Machine-learning estimates for possibly hypothetical materials.

compound; space group; method; clamped-ion permittivity ε_∞ computed with the r2SCAN functional
triclinic AgGe2InS4; P-1, triclinic; ML-r²SCAN; 9